All values below are estimates from a machine-learned model of what the named method would give, not calculations or measurements. Some random noise has been added.

The value we adopt for the ML-estimated HSE06 pair stabilization energy (energy saved by combining two neutral defects into a neutral complex) of a complex of the Cr_i defect and the O_Sb substitutional defect at nearest-neighbour separation in GaSb (F-43m) is about 2.32 eV.
The relaxed work of separation (cost per unit area of detaching the film, with the impurity on the more favourable face) for the W(110)/WC-ended W2C(110) (ζ-Fe2N structure) stack with C impurities at 5.6e14 cm⁻² between the layers (remark: this method has passed no lab check, and failed one on pairs that react), according to ML-estimated r2SCAN+rVV10, is about 4.7 J/m².
System: the B_i defect at the interface that Si(001) forms with Mo2B (remark: an idealized interface); functional: ML-estimated r2SCAN; interface segregation energy: about -3.40 eV.
Density functional theory with ML-estimated r2SCAN+rVV10 puts the relaxed separation energy per unit area for NiAl(110) bonded to rock salt-type TiC(110) with H at a dose of 8.8e14 cm^-2 in between (remark: this method has passed no lab check, and failed one on pairs that react) at 1.9 J/m².
This section concerns an interface between ScSb and Si(001) containing the Sb-on-Si substitution (remark: an idealized interface), whose segregation energy (dopant energy at the best interface site minus that inside the semiconductor) in ML-estimated r2SCAN is -1.73 eV.
Checked the ML-estimated r2SCAN+rVV10 relaxed interfacial work of separation for the Re(0001)/anti-anatase-type Mo2N(001) stack with 2.2 atoms of H per square nanometre between the layers (remark: this method has passed no lab check, and failed one on pairs that react) and got about 3.8 J/m2.
Estimated pairwise binding energy for Co at a site normally held by Ge with a single Fe atom replacing Si as its nearest neighbour in SiGe, ordered as zinc blende (the real alloy is random) (remark: all defects neutral) (ML-estimated HSE06): about 1.30 eV.
In this work, the defect-defect binding energy for the nearest-neighbour configuration of the Fe interstitial and Ta on the Ge sublattice in SiGe (F-43m) (remark: all defects neutral) at the ML-estimated HSE06 level is 1.3 eV.
In the ML-estimated r2SCAN description of the TiAl(101)-on-Pd-ended delafossite-type PdCoO2(0001) interface carrying 8.8e14 O atoms per square centimetre (remark: not checked against measurements), the relaxed work of separation (cost per unit area of detaching the film, with the impurity on the more favourable face) is about 3.2 J/m².
For a system consisting of the Mo interstitial at the Bi (arsenic type)/Si(111) interface (remark: an idealized interface), the ML-estimated r2SCAN interface segregation energy (lowest-energy interface site minus semiconductor bulk site) is about -0.80 eV.
Checked the ML-estimated r2SCAN segregation energy per dopant atom for the O interstitial placed at the ScNi2-on-Ge(110) interface (remark: an idealized interface) and got about -1.5 eV.
At the ML-estimated r2SCAN+rVV10 level, the work of separation (relaxed, with the impurity staying on whichever surface gives the lower energy) for an interface holding Cl at a coverage of 1/3 ML between Ti(0001) and CaF2(111) (fluorite structure) (remark: this method failed a lab check: a work of adhesion's change between two substrates) is 0.6 J/m2.
ML-estimated r2SCAN | one S atom in an interstitial position at an interface site in the amorphous Dy0.9Si0.1O1.55/SiGe(001) stack (remark: an idealized interface; a learned potential made the glass) | segregation energy per dopant atom | -2.07 eV
In ML-estimated r2SCAN, the bulk-to-interface transfer energy (dopant energy at the best interface site minus that in the semiconductor) associated with Se on a host lattice site at the MoN (rock salt)/Si(110) interface (remark: an idealized interface) is -1.97 eV.
The ML-estimated HSE06 neutral-state binding energy for the nearest-neighbour pair of one Ti atom in place of a host Si atom and substitutional Cu in Si (Fd-3m) is about 1.9 eV.
